Estimates for ideal, clean interfaces

Task: estimate the ML-r2SCAN+rVV10 result for Nb(110) on Sn-ended SrSnO3(010) (orthorhombic perovskite structure) (remark: this method failed a lab check: a work of adhesion's change between two substrates).
Answer: work of separation W_sep 4.1 J/m^2

Q: What does ML-r2SCAN+rVV10 give for a W(100) (Im-3m)/ZnSnP₂(110) (I-42d) stack (remark: this method failed a lab check: work of separation)?
A: The work of separation W_sep is 3.4 J/m^2.